According to ML-r2SCAN with HSE06 band edges, Hf3Si2 on SiGe(110) (remark: this method failed a lab check) has a Φ_Bn of 0.55 eV.
At the ML-r2SCAN with HSE06 band edges level, InAs(110) contacted by ScCu₂Ga (remark: this method failed a lab check) shows a Φ_Bn of -0.65 eV.
According to ML-r2SCAN with HSE06 band edges, GaN(0001̄) contacted by Ti₃Ir (remark: this method failed a lab check) has a Φ_Bn of 0.75 eV.
At the ML-r2SCAN with HSE06 band edges level, SiGe(110) contacted by Ca₂N (remark: this method failed a lab check) shows a Φ_Bn of 0.75 eV.
At the ML-r2SCAN with HSE06 band edges level, β-Ga₂O₃(100) contacted by RhSi (remark: this method failed a lab check) shows a Φ_Bn of 0.43 eV.
At the ML-r2SCAN with HSE06 band edges level, 3C-SiC(100) contacted by YCu₅ (remark: this method failed a lab check) shows a Φ_Bn of 0.47 eV.
At the ML-r2SCAN with HSE06 band edges level, F-terminated diamond(100) contacted by LaIr₅ (remark: this method failed a lab check) shows a Φ_Bn of 0.69 eV.
According to ML-r2SCAN with HSE06 band edges, AlN(0001̄) contacted by TiPdGe (remark: this method failed a lab check) has a Φ_Bn of 1.68 eV.
According to ML-r2SCAN with HSE06 band edges, ZnO(0001) contacted by CoIn₃ (remark: this method failed a lab check) has a Φ_Bn of -0.15 eV.
At the ML-r2SCAN with HSE06 band edges level, In₂AsP(110) contacted by Ni₃Si (remark: this method failed a lab check) shows a Φ_Bn of -0.11 eV.
According to ML-r2SCAN with HSE06 band edges, InAlP₂(110) contacted by PdH (remark: this method failed a lab check) has a Φ_Bn of 1.16 eV.
At the ML-r2SCAN with HSE06 band edges level, c-BN(110) contacted by ScGe (remark: this method failed a lab check) shows a Φ_Bn of 2.93 eV.
According to ML-r2SCAN with HSE06 band edges, Ga₂AsSb(001) contacted by YZn₁₂ (remark: this method failed a lab check) has a Φ_Bn of 0.02 eV.
At the ML-r2SCAN with HSE06 band edges level, H-terminated diamond(100) contacted by Ag₃Sn (remark: this method failed a lab check) shows a Φ_Bn of 4.91 eV.
At the ML-r2SCAN with HSE06 band edges level, Si(110) contacted by PdSn₃, with In segregated at the interface (remark: this method failed a lab check) shows a Φ_Bn of 0.70 eV.
At the ML-r2SCAN with HSE06 band edges level, YRh2 on ZnS(110) (remark: this method failed a lab check) shows a Φ_Bn of 1.06 eV.